Estimates, from a fitted model

# ML-estimated band-gap energy [eV]; ML-estimated atomic volume [Å³]; ML-estimated α_L [10⁻⁶/K]
LiPNiS4 (Fd-3m): 1.66 18.44 16.7
Sr3SnSb2Se8: 0.92 28.2 16.4
holmium iron chromium oxide (HoFe0.36Cr0.64O3): 2.01 11.14 9.0
SnSe0.98O0.02: 0.87 26.6 16.5
Li2C0.94B0.06N2: 4.87 11.67 21.6
Ti0.407Mn0.3018Nb2.263Ni0.0262O5: 0.46 12.11 6.5
copper aluminum indium telluride (CuAl0.36In0.64Te2): 1.33 28.6 9.0
Tl2MgGeS4: 2.40 24.6 13.2
P1.37As0.63Cd2O7: 4.53 12.43 6.3
sodium zinc tungsten oxide (Na4ZnW3O12): 4.17 13.47 17.1
ScAgTe0.1P1.9Se6 (P-31c): 1.52 24.4 12.7
EuBr3: 2.45 30.1 23.7
LiGa0.43In0.57Te2: 1.80 30.6 10.1
CsPd intermetallic: 1.75 35.5 32.2
Cs2SnI4.23Br1.77: 1.45 42.2 40.7
neodymium aluminum oxide (Nd3AlO6): 5.47 14.55 9.4
potassium indium lead iodide (KIn2Pb2I11): 2.35 41.8 29.9
lead tin selenide (Pb0.96Sn0.04Se): 0.16 28.7 19.6
GaSe0.96S0.04: 2.12 24.2 9.6
Cu2SeS3: 1.15 17.41 14.2
Rb6AlAg3As2P2: 1.26 31.2 31.6
KBiSe0.1S1.9: 1.24 27.5 21.4
Mg0.92Zn0.08Sb2S4: 1.75 24.0 14.7
yttrium scandium sodium oxide (Y1.6Sc0.4Na0.3O2.92): 5.71 13.50 10.3